compound	functional	remark	electron barrier from the first layer into the second [eV]
interface of β-(Al0.25Ga0.75)2O3 with β-Al0.75In0.25GaO3 grown on β-In0.25Ga1.75O3(001)	an ML model of a dielectric-dependent hybrid + spin-orbit coupling	this method failed a lab check	0.09
interface of CaSn0.75Ge0.25O3 with Ca0.5Pb0.5TiO3 grown on K0.5Ag0.5TaO3(001)	an ML model of a dielectric-dependent hybrid + spin-orbit coupling	this method failed a lab check	-0.36
interface of SrTiO3 with PbSn0.25Ti0.75O3 grown on PrInO3(001)	an ML model of a dielectric-dependent hybrid + spin-orbit coupling	this method failed a lab check	-0.17
interface of KTaO3 with PbSnO3 grown on LaGa0.5Sc0.5O3(001)	an ML model of a dielectric-dependent hybrid + spin-orbit coupling	this method failed a lab check	0.00
interface of β-Al0.75In0.25GaO3 with β-Al0.5In0.5GaO3 grown on β-Ga2O3(010)	an ML model of a dielectric-dependent hybrid + spin-orbit coupling	this method failed a lab check	-0.63
KTa0.75Nb0.25O3/BaSnO3 on BaSnO3(001)	an ML model of a dielectric-dependent hybrid + spin-orbit coupling	this method failed a lab check	-0.60
interface of LaGa0.5Sc0.5O3 with K0.5Na0.5TaO3 grown on KNb0.5Sb0.5O3(001)	an ML model of a dielectric-dependent hybrid + spin-orbit coupling	this method failed a lab check	-2.81
PbHfO3/AgNbO3 on KTa0.25Nb0.75O3(001)	an ML model of a dielectric-dependent hybrid + spin-orbit coupling	this method failed a lab check	-0.81
Ba0.5Sr0.5ZrO3/La0.5Y0.5LuO3 on YScO3(001)	an ML model of a dielectric-dependent hybrid + spin-orbit coupling	this method failed a lab check	2.00
BaSn0.25Ti0.75O3/NaTa0.5Sb0.5O3 on SrTiO3(001)	an ML model of a dielectric-dependent hybrid + spin-orbit coupling	this method failed a lab check	1.10
interface of β-AlIn0.25Ga0.75O3 with β-Ga2O3 grown on β-Ga2O3(001)	an ML model of a dielectric-dependent hybrid + spin-orbit coupling	this method failed a lab check	-0.53
interface of SrZr0.5Sn0.5O3 with LaGaO3 grown on K0.5Ag0.5NbO3(001)	an ML model of a dielectric-dependent hybrid + spin-orbit coupling	this method failed a lab check	-0.67
KTaO3/K0.5Ag0.5Nb0.75Sb0.25O3 on AgNbO3(001)	an ML model of a dielectric-dependent hybrid + spin-orbit coupling	this method failed a lab check	-0.54
interface of NaTaO3 with LaScO3 grown on PbHf0.5Sn0.5O3(001)	an ML model of a dielectric-dependent hybrid + spin-orbit coupling	this method failed a lab check	2.11
interface of β-Ga2O3 with β-(Al0.125Ga0.875)2O3 grown on β-In0.25Ga1.75O3(010)	an ML model of a dielectric-dependent hybrid + spin-orbit coupling	this method failed a lab check	0.22
interface of SrZrO3 with SrZr0.75Ti0.25O3 grown on SrTiO3(001)	an ML model of a dielectric-dependent hybrid + spin-orbit coupling	this method failed a lab check	-0.94
interface of Ba0.5Sr0.5ZrO3 with CaZrO3 grown on Ba0.5Ca0.5HfO3(001)	an ML model of a dielectric-dependent hybrid + spin-orbit coupling	this method failed a lab check	0.52
interface of β-Al1.25In0.25Ga0.5O3 with β-(Al0.25Ga0.75)2O3 grown on β-Al0.5In0.25Ga1.25O3(010)	an ML model of a dielectric-dependent hybrid + spin-orbit coupling	this method failed a lab check	-0.27
K0.5Na0.5TaO3/KTaO3 on AgTaO3(001)	an ML model of a dielectric-dependent hybrid + spin-orbit coupling	this method failed a lab check	-0.18
interface of KTa0.75Sb0.25O3 with NaNbO3 grown on LaGa0.25In0.75O3(001)	an ML model of a dielectric-dependent hybrid + spin-orbit coupling	this method failed a lab check	-0.53
interface of KTaO3 with Ba0.5Pb0.5Sn0.25Ti0.75O3 grown on SrTiO3(001)	an ML model of a dielectric-dependent hybrid + spin-orbit coupling	this method failed a lab check	-0.13
interface of PbSnO3 with KTaO3 grown on PbZr0.75Sn0.25O3(001)	an ML model of a dielectric-dependent hybrid + spin-orbit coupling	this method failed a lab check	0.07
interface of β-(Al0.25Ga0.75)2O3 with β-Al1.25In0.25Ga0.5O3 grown on β-Al0.75Ga1.25O3(010)	an ML model of a dielectric-dependent hybrid + spin-orbit coupling	this method failed a lab check	0.23
interface of Ba0.5Sr0.5Zr0.25Sn0.75O3 with PbSnO3 grown on LaAl0.25In0.75O3(001)	an ML model of a dielectric-dependent hybrid + spin-orbit coupling	this method failed a lab check	-0.97